Surrogate-model predictions

Within ML-predicted HSE06, P on O's site next to a vacancy of Si in α-quartz SiO2 (remark: shallow levels aren't counted) is found to have a thermodynamic charge transition level (+3/+1) from the valence band of 2.2 eV.
Mn occupying one Al site and the N monovacancy on neighbouring sites in 2H-AlN was studied in ML-predicted HSE06, where its binding energy of the neutral pair equals 3.46 eV.